{"formula": "Sc2Sb8O23", "sg": "P2/c", "xc": "ML-r²SCAN", "high-frequency dielectric constant ε∞ (r2SCAN)": 4.1}
{"formula": "CuCdO5As", "sg": "Cc", "xc": "ML-HSE06", "ε_inf": 4.2}
{"formula": "CaSr2Ba3Te6", "sg": "C2/m", "xc": "ML-HSE06", "ε_inf": 5.4}
{"formula": "SnCuCaBaF8", "sg": "P2", "xc": "ML-HSE06", "ε_inf": 2.6}
{"formula": "W2ZnGd2Ba2O12", "sg": "R-3", "xc": "ML-r²SCAN", "ε_inf": 4.5}
{"formula": "SnTiCa2Si2O10", "sg": "Amm2", "xc": "ML-r²SCAN", "ε_inf": 3.5}
{"formula": "NbMgAgO4", "sg": "P21/c", "xc": "ML-r²SCAN", "ε_inf": 4.7}
{"formula": "Y2BaSi3O10", "sg": "P21/m", "xc": "ML-HSE06", "ε_inf": 2.9}
{"formula": "SnPtPdO6", "sg": "P42nm", "xc": "ML-r²SCAN and PBEsol+U", "ε_inf": 12}
{"formula": "MoCoLaNaO6", "sg": "P3", "xc": "ML-r²SCAN+U and HSE06", "ε_inf": 4.7}
{"formula": "Ca3Ba2Ge2N6", "sg": "C2/c", "xc": "ML-r²SCAN", "high-frequency dielectric constant ε∞ (r2SCAN)": 5.4}
{"formula": "Bi9U8Y3O40", "sg": "Cc", "xc": "ML-r²SCANh", "ε_inf": 5.1}
{"formula": "AgYSrSeS2", "sg": "Cmcm", "xc": "ML-r²SCAN", "ε_inf": 6.0}
{"formula": "SnZnTe2", "sg": "I-42d", "xc": "ML-r²SCAN", "high-frequency dielectric constant ε∞ (r2SCAN)": 13}
{"formula": "Ti2CdCaO6", "sg": "R3", "xc": "ML-HSE06", "ε_inf": 4.6}
{"formula": "Bi8Ni7VY8", "sg": "F-43m", "xc": "ML-HSE06", "ε_inf": 17}
{"formula": "YErO3", "sg": "P-1", "xc": "ML-PBE0", "ε_inf": 3.6}
{"formula": "PdAg2TeO6", "sg": "R3", "xc": "ML-r²SCAN", "ε_inf": 7.8}
{"formula": "HgCdS2", "sg": "C2221", "xc": "ML-HSE06", "ε_inf": 6.2}
{"formula": "MnBa4SiSN4", "sg": "P63", "xc": "ML-HSE06", "ε_inf": 5.5}
{"formula": "Sr2CeNpAs4", "sg": "P2/m", "xc": "ML-HSE06", "ε_inf": 13}
{"formula": "Sc2SrF8", "sg": "P-1", "xc": "ML-r²SCAN", "high-frequency dielectric constant ε∞ (r2SCAN)": 2.5}
{"formula": "PtNaCs3Te", "sg": "Pmc21", "xc": "ML-r²SCAN", "high-frequency dielectric constant ε∞ (r2SCAN)": 4.8}
{"formula": "Ba4HfThSe6S6", "sg": "P21", "xc": "ML-r²SCAN", "high-frequency dielectric constant ε∞ (r2SCAN)": 5.9}